| Compound | Functional | Remark | Barrier height ΦBn [eV] |
|---|---|---|---|
| LaIr₅/GaSb(100) Schottky junction | ML-r²SCAN with HSE06 band edges | this method failed a lab check | 0.26 |
| Ti₃Ga/GaAs(100) Schottky junction | ML-r²SCAN with HSE06 band edges | this method failed a lab check | 0.53 |